A fitted model's guesses for possibly hypothetical materials:

Calculations on CuZn(110) on MoSi2(001) (molybdenum disilicide structure) with ML-r2SCAN+rVV10 (remark: this method failed a lab check) yield an ideal work of separation of 2.8 J m⁻².